Estimates, from a fitted model

Columns: ML-estimated thermal conductivity [W/(m K)]; ML-estimated bulk modulus [GPa]
Pr2SiBi2O8, 1.13, 100
LiCd4P3, 3.06, 60
K5Ga3S7, 1.56, 26
Sc0.53Yb1.47Si2O7, 3.88, 160
Zn0.2Cd0.8GeP2, 7.8, 78
Y4Ho2HfTe6S5, 0.86, 56
Zn0.98Be0.02Te, 8.4, 51
PrSmSe2O, 1.48, 79